Estimates from a network trained on simulations for real and hypothetical materials.

Crystal	Space group	System	Theory	Remark	Result
W5CuMn4Mg	Fmm2, #42	-	ML-r²SCAN	-	formation energy 0.16 eV/atom
Ga3Zn	Immm	-	ML-r²SCAN	-	plasma frequency 9.75 eV
silicon in palladium at 850 K	-	-	ML-r²SCAN	-	free energy of segregation to grain boundaries -0.92 eV
(012)-oriented CdAuCs6 surface	Amm2, #38	-	ML-r²SCAN+rVV10	-	surface energy 0.13 J/m2
(112)-oriented Sn7InBa2 surface	P-4m2, #115	-	ML-r²SCAN	-	adsorption energy of H by r2SCAN 0.07 eV
melt-quenched amorphous Si0.92N0.08 (ρ = 2.592 g/cm³)	-	-	ML-r²SCAN+rVV10	a learned potential made the glass	formation energy 0.13 eV/atom
(100)-oriented Ti2Mg2RaO7 surface	Imm2, #44	from the bulk band edges	ML-r²SCAN	-	ionization potential 4.88 eV
α-Li2O(111)/antifluorite Na2Te(110) junction	-	-	ML-r²SCAN+rVV10	this method failed a lab check	work of separation 0.28 J/m²
MgLa/AlGaN2(10-10) metal-semiconductor junction	-	-	ML-r²SCAN	-	interface energy -0.43 J/m²
Ga4Cu3IrSr2	P-4m2, #115	-	ML-r²SCAN	-	formation energy -0.39 eV/atom
GeSi3C4	Pmc21	(210) surface	ML-r²SCAN	-	surface energy 2.67 J/m2
(11-20)-oriented SnHgCu2Se2O2 surface	R3c, #161	-	ML-r²SCAN	-	surface energy 0.29 J/m2
GaPt3Y4	Pm, #6	-	ML-r²SCAN	-	plasma frequency 3.00 eV
Ge–Si0.6875Ge0.21875Sn0.09375 heterointerface on a (001) Si0.625Ge0.375 substrate	-	-	ML-HSE06 with spin–orbit coupling	this method failed a lab check	hole barrier from the first layer into the second 0.48 eV
melt-quenched amorphous C42O12Si46 (ρ = 2.331 g/cm³)	-	-	ML-r²SCAN	a learned potential made the glass	static dielectric constant 9.8
β-(In0.25Ga0.75)2O3–β-Ga2O3 heterointerface on a (−201) β-AlIn0.25Ga0.75O3 substrate	-	-	an ML model of a dielectric-dependent hybrid with spin–orbit coupling	this method failed a lab check	electron barrier from the first layer into the second 0.18 eV